{"compound": "triclinic Cu₂Ti₃O₇(010) slab", "space_group": "P1̄", "method": "an ML model of the study of adsorption in HSE06+D4 (starting from r2SCAN's structures)", "E_ads of OH (HSE06+D4) [eV]": 0.73}
{"compound": "orthorhombic AlZn(011) slab", "space_group": "Pnma", "method": "an ML model of the study of adsorption in HSE06+D4 (starting from r2SCAN's structures)", "E_ads of CO (HSE06+D4) [eV]": -0.54}
{"compound": "tetragonal TmMn₂Ge₂(103) slab", "space_group": "I4/mmm", "method": "an ML model of the study of adsorption in HSE06 (starting from r2SCAN's structures)", "HSE06 ΔE_ads(H) [eV]": -0.06}
{"compound": "monoclinic ordered NiGe₀.₇₅Si₀.₂₅(012) slab", "space_group": "P2₁/m", "method": "ML-DFT-r2SCAN", "energy of hydrogen adsorption with the regularized-restored SCAN (r²SCAN) functional [eV]": -0.59}
{"compound": "cubic ZrScCo₄(111) slab", "space_group": "F4̄3m", "method": "ML-RPBE", "Ead of H using RPBE [eV]": -0.72}
{"compound": "orthorhombic TlTaWO₆(130) slab", "space_group": "Ima2", "method": "ML-RPBE", "Ead of Cl using RPBE [eV]": 0.06}
{"compound": "cubic La₂Pb₂O₇(100) slab", "space_group": "Fd3̄m", "method": "an ML model of the study of adsorption in HSE06 (starting from r2SCAN's structures)", "HSE06 ΔE_ads(H) [eV]": -1.88}
{"compound": "monoclinic Ni₂B(401̄) slab", "space_group": "C2/m", "method": "an ML model of the study of adsorption in HSE06+D4 (starting from r2SCAN+rVV10's structures)", "adsorption energy ΔE_O calculated with HSE06+D4 [eV]": -0.55}